Within ML-r²SCAN+rVV10, the orthorhombic IrGe(011)/α-V3S(110) interface (remark: this method failed a lab check) is found to have a work of separation of 2.98 J/m². monoclinic Mg8NiAg2 (C2/m) was studied in ML-r2SCAN, where its phonon-limited resistivity at 300 K equals 7.9 μΩ cm. Within ML-r2SCAN, monoclinic Ta16Al16Fe16Ir3W21 (Cm) is found to have a shear modulus of 124 GPa. A S-on-Zn antisite (S_Zn) in cubic Zn4P6N12S (I-43m) was studied in ML-DD-RSH-CAM (remark: further charges may be stable), where its transition level above valence band (0/-1) equals 3.11 eV. F-43m AlP(110) on Pnnm InS(010) was studied in ML-r²SCAN+rVV10 (remark: this method failed a lab check), where its work of separation equals 1.43 J/m². an amorphous SiO2/HfO2 gate stack with 75% Ho–25% B oxide dipole layer was studied in ML-r2SCAN (remark: a learned potential made the glass; this method failed a lab check; the HfO2 is largely crystalline), where its threshold shift equals -0.279 V. the interface of AlP with GaAsSb (Sb content 37.5%) on a (110) GaAs substrate was studied in ML-HSE06 + SOC (remark: this method failed a lab check), where its electron barrier from the first layer into the second equals 0.30 eV. the interface of BaTiO3 with LaIn0.5Lu0.5O3 on a (001) SrZr0.75Ti0.25O3 substrate was studied in an ML model of a dielectric-dependent hybrid + SOC (remark: this method failed a lab check), where its hole barrier from the first layer into the second equals 0.05 eV.